Estimates from a network trained on simulations (not calculations)

When F11Nb2Sn (No. 72) is calculated with ML-HSE06, the predicted band-gap energy is 0.04 eV.
When the (100) surface of CeGa6 (No. 125) is calculated with ML-r2SCAN, the E_surf is 0.87 J m-2.
We ran ML-PBEsol on AgBaIn2Pt5Sc6 (No. 160) and found that its shear elastic modulus is 28.0 GPa.
We ran ML-PBEsol on the (20-27) surface of C3Mn2Mo2 (No. 194) and found that its WF is 4.52 eV.
We ran ML-r2SCAN+rVV10 on amorphous Si27Te63Se10 (remark: a learned potential made the glass) and found that its formation energy relative to the pure elements is -0.02 eV/atom.
We ran ML-r2SCAN+rVV10 with HSE06 band edges on tetragonal AlInP2 (100) [zincblende (110)] on zinc-blende ZnTe (110) and found that its VBO (film − the substrate) is -0.33 eV.
When Cl6HgIr (No. 15) is calculated with ML-r2SCAN+rVV10 (remark: without LO-TO splitting), the highest optical phonon frequency at Γ is 348 cm-1.
When Ti4NbN4 (P-4m2) is calculated with ML-r2SCAN, the predicted band-gap energy is 0.00 eV.